Estimated by a model fitted to DFT

ML-estimated hybrid DFT (HSE06) gives a defect pair of Cu at an interstitial site and a substitutional S atom in diamond cubic elemental silicon in Fd-3m a complex binding energy (energy cost of separating the pair) for (S_Si–Cuᵢ)[+1] from S_Si[0] + Cuᵢ[+1] of 0.94 eV. estimated hybrid DFT (HSE06) gives a defect pair of a Ti atom occupying a Si lattice site and a Br atom occupying a C lattice site in 4H-carborundum in P6₃mc a complex binding energy (energy cost of separating the pair) for neutral pair from neutral constituents of 1.4 eV. ML-estimated DFT (r2SCAN) gives Feᵢ diffusion in hafnium(IV) oxide in Pca2₁ (polar orthorhombic, q = +3) a migration barrier of 2.94 eV. ML-hybrid DFT (HSE06) predicts that a defect pair of a N vacancy and an Y atom occupying a Ga lattice site in alpha-gallium mononitride has a complex binding energy (energy cost of separating the pair) for (Y_Ga–V_N)[+3] from Y_Ga[0] + V_N[+3] of 0.42 eV. ML-predicted hybrid DFT (HSE06) gives Zrᵢ diffusion in silicon(IV) oxide in P3₂21 (α-quartz, q = 0) a migration barrier of 1.24 eV. ML-hybrid DFT (HSE06) gives B on Al's site next to Cl on O's site in theta-Al2O3 in C2/m (remark: shallow levels aren't counted) a (+1/-1) level relative to the valence band maximum of 6.09 eV. estimated DFT (r2SCAN) gives Taᵢ diffusion in tin(IV) oxide in P4₂/mnm (rutile, q = +4) a migration barrier of 1.26 eV. estimated hybrid DFT (HSE06) predicts that a defect pair of a S atom occupying a N lattice site and an As atom occupying a N lattice site in wurtzite aluminium nitride has a complex binding energy (energy cost of separating the pair) for n-type limit, EF = Ec of 0.08 eV. surrogate hybrid DFT (HSE06) gives a defect pair of a Sc atom occupying a Ga lattice site and a Li atom occupying a Ga lattice site in β-gallium sesquioxide (remark: shallow levels aren't counted) a (0/-1) level relative to the valence band maximum of 1.37 eV. estimated hybrid DFT (HSE06) predicts that a defect pair of N at an interstitial site and a N atom occupying an O lattice site in m-zirconium(IV) oxide (remark: shallow levels aren't counted) has a (+4/+2) level relative to the valence band maximum of 1.35 eV. ML-hybrid DFT (HSE06) gives Li on Ga's site next to Te on O's site in InGaZnO4 in P2/m (an ordered alloy) a complex binding energy (energy cost of separating the pair) for p-type limit, EF = Ev of 4.55 eV. ML-hybrid DFT (HSE06) predicts that a defect pair of Cu at an interstitial site and a Ga atom occupying a Zr lattice site in ordered Hf₀.₅Zr₀.₅O₂ in Pc (modeled as an ordered alloy) (remark: shallow levels aren't counted) has a (+1/0) level relative to the valence band maximum of 2.65 eV. ML-hybrid DFT (HSE06) gives a defect pair of a N atom occupying an O lattice site and a Br atom occupying an O lattice site in hexagonal lanthanum sesquioxide a complex binding energy (energy cost of separating the pair) for (Br_O–N_O)[+7] from Br_O[+2] + N_O[+5] of -0.2 eV. ML-hybrid DFT (HSE06) gives Be on In's site next to Zr on In's site in bixbyite In2O3 in Ia-3 (remark: shallow levels aren't counted) a (+2/+1) level relative to the valence band maximum of 0.59 eV. estimated hybrid DFT (HSE06) gives a defect pair of a Si atom occupying an In lattice site and a Li atom occupying an In lattice site in zinc-blende indium monophosphide in F-43m a complex binding energy (energy cost of separating the pair) for (Li_In–Si_In)[0] from Li_In[-1] + Si_In[+1] of 0.44 eV. ML-predicted hybrid DFT (HSE06) gives a defect pair of a substitutional Zn atom and a substitutional Zn atom in diamond-cubic germanium a complex binding energy (energy cost of separating the pair) for (Zn_Ge–Zn_Ge)[-4] from Zn_Ge[-2] + Zn_Ge[-2] of -1.45 eV. estimated hybrid DFT (HSE06) gives a defect pair of Mn at an interstitial site and Fe at an interstitial site in h-boron nitride a complex binding energy (energy cost of separating the pair) for (Feᵢ–Mnᵢ)[+1] from Feᵢ[0] + Mnᵢ[+1] of 1.24 eV. ML-predicted DFT (r2SCAN) gives Ruᵢ diffusion in aluminium arsenide in F-43m (zinc-blende, q = 0) a migration barrier of 0.99 eV. ML-predicted hybrid DFT (HSE06) predicts that a defect pair of a Si atom occupying an As lattice site and a Sc atom occupying a Ga lattice site in zinc-blende gallium monoarsenide (remark: shallow levels aren't counted) has a (0/-1) level relative to the valence band maximum of 0.15 eV.